Estimates, from a fitted model

Columns: ML-estimated high-frequency dielectric constant; ML-estimated bulk modulus [GPa]; ML-estimated zero-frequency dielectric constant; ML-estimated band gap energy [eV]
ScO₃, 3.57, 130, 11, 4.46
Al₀.₀₅Ga₀.₉₅N, 5.0, 200, 10, 3.43
Cs₂Ta₄O₁₁, 3.97, 110, 35, 3.93
Fe₂S₃, 12.2, 62, 17, 0.82
TlGaO₂, 4.57, 67, 20, 3.16
Ca₂Yb₆Cd₃S₁₄, 5.5, 67, 14, 2.47
K₂Al₃Sb₂As₃O₁₆, 3.05, 50, 9, 4.28
Cl₁₂Fe₂ILi₉, 3.01, 29, 7.3, 3.36